Output of a DFT surrogate for possibly hypothetical materials (not calculations)

[ML-r2SCAN, against HSE06's band edges] In3GaO6 in R-3, No. 148, H interstitial defect: min(ET − EV, EC − ET) for the deepest defect level = 0.215 eV
[ML-r2SCAN+U+rVV10 shifted to the HSE06 gap] Tl2MoF6 in P321, No. 150: optical birefringence at 589 nm = 0.034
[ML-r2SCAN+rVV10] Sn4BiSb2 in R-3m, No. 166: visible light transmission (VLT) through a 10 nm film = 13.7 %
[ML-r2SCAN meta-GGA] Co5Ge6Pd in Cmmm, No. 65: spin polarisation of the current = 24 %
[ML-r2SCAN meta-GGA] Ba2AgHf6Al in C2/m, No. 12: imaginary part of the dielectric constant due to interband transitions at 1.5 eV = 24.3
[ML-r2SCAN meta-GGA] Si3CoRu2 in P4/mmm, No. 123: reflectance at 550 nm = 43.0 %
[ML-r2SCAN+rVV10 and r2SCAN] MgZn3Se4 in P-43m, No. 215: polaron binding energy for electrons = 15 meV
[ML-r2SCAN meta-GGA] Th2Se5 in Pbcn, No. 60: negative ratio of transverse to axial strain = 0.281
[ML-r2SCAN+rVV10 shifted to the HSE06 gap] MnMoO4 in C2/m, No. 12: static refractive index n(0) = 2.05
[ML-r2SCAN meta-GGA] CuHf2S4 in Fd-3m, No. 227: Pugh's ductility index (B/G) = 2.62
[ML-r2SCAN+rVV10] LiInHPO3 in C2, No. 5: longitudinal speed of sound = 3.72 km/s
[ML-r2SCAN+rVV10] Sr2La2Ag2SeS2O3 in Cmcm, No. 63: estimated min. direct gap = 1.93 eV
[ML-r2SCAN meta-GGA] Y2TcIr3 in R-3m, No. 166: minimum unscreened plasma frequency = 3.68 eV
[ML-r2SCAN meta-GGA] ScP2Pt6Rh2 in C2/m, No. 12: imaginary part of the dielectric constant due to interband transitions at 1.5 eV = 30.1
[ML-r2SCAN meta-GGA] CdGa2Se2O2 in C2: band gap Eg neglecting spin-orbit coupling (r2SCAN) = 1.80 eV
[ML-r2SCAN meta-GGA] NdCo3(BO3)4 in R32, at 300 K: CV = 2.71 MJ/(m³ K)